Throughout this document, values are a machine-learned model's estimates of what the named functional would produce, not calculations or measurements. Some random noise has been added.

The estimated r²SCAN bulk-to-interface transfer energy (dopant energy at the best interface site minus that in the semiconductor) for one Hf atom in an interstitial position at the plane of contact between YGe (CrB type) and SiGe(001) (remark: an idealized interface) is -2.34 eV.
The estimated r²SCAN functional places the interface segregation energy for Pb on Si(110) with a single S interstitial at the interface (remark: an idealized interface) at -3.21 eV.
Entry for a complex of a Pt substitutional on Ga and a Se substitutional on N in GaN: estimated HSE06 association energy (energy cost of separating the pair) for neutral defects = 1.7 eV.
Modelling the (Au_Al + Mg_Al) complex in AlAs (aluminum arsenide) with estimated HSE06, one finds that the E_b (neutral defects, positive = bound) is about 0.7 eV.
The estimated r2SCAN+rVV10 data give the film-substrate work of separation (including relaxation, with the impurity remaining on the surface where it is more stable) for LiF(110) coated with In(101), with 4.5 atoms/nm² of C at the boundary (remark: this method failed a lab check: a work of adhesion's change between two substrates) as 0.4 J/m2.
